A fitted model's guesses for possibly hypothetical materials

ML-r²SCAN with HSE06's shift run on non-crystalline Ge29.9La2.4Sr2.1O65.6 (remark: a learned potential made the glass; this method failed a lab check) finished: estimated E_Tauc = 4.63 eV
ML-r²SCAN with HSE06's shift run on non-crystalline gallium-arsenic-selenium (27 at.% Ga, 30 at.% As and 43 at.% Se) (remark: a learned potential made the glass; this method failed a lab check) finished: estimated E_Tauc = 1.40 eV
ML-r²SCAN with HSE06's shift run on non-crystalline Si17B13.2P4.5O65.2 (remark: a learned potential made the glass; this method failed a lab check) finished: estimated E_Tauc = 7.98 eV
ML-r²SCAN with HSE06's shift run on non-crystalline germanium-arsenic-boron (23 at.% Ge, 48 at.% As and 29 at.% B) (remark: a learned potential made the glass; this method failed a lab check) finished: estimated E_Tauc = 1.21 eV
ML-r²SCAN with HSE06's shift run on non-crystalline B35.7Al8.9O32.1N23.2 (remark: a learned potential made the glass; this method failed a lab check) finished: estimated E_Tauc = 5.15 eV
ML-r²SCAN with HSE06's shift run on non-crystalline germanium-tellurium-selenium-sulfur (21 at.% Ge, 16 at.% Te, 17 at.% Se and 46 at.% S) (remark: a learned potential made the glass; this method failed a lab check) finished: estimated E_Tauc = 1.50 eV
ML-r²SCAN with HSE06's shift run on non-crystalline antimony-tellurium-selenium (5 at.% Sb, 40 at.% Te and 55 at.% Se) (remark: a learned potential made the glass; this method failed a lab check) finished: estimated E_Tauc = 0.74 eV
ML-r²SCAN with HSE06's shift run on amorphous Hf33Si28Zr21Al18 oxide (remark: a learned potential made the glass; this method failed a lab check) finished: estimated E_Tauc = 5.59 eV
ML-r²SCAN with HSE06's shift run on amorphous In29Se71 (remark: a learned potential made the glass; this method failed a lab check) finished: estimated E_Tauc = 1.32 eV
ML-r²SCAN with HSE06's shift run on amorphous Hf43Ti31B13Ge13 oxide (remark: a learned potential made the glass; this method failed a lab check) finished: estimated E_Tauc = 4.34 eV
ML-r²SCAN with HSE06's shift run on amorphous Nb7Te49Se44 (remark: a learned potential made the glass; this method failed a lab check) finished: estimated E_Tauc = 0.73 eV
ML-r²SCAN with HSE06's shift run on non-crystalline silicon-selenium-sulfur (21 at.% Si, 52 at.% Se and 27 at.% S) (remark: a learned potential made the glass; this method failed a lab check) finished: estimated E_Tauc = 2.02 eV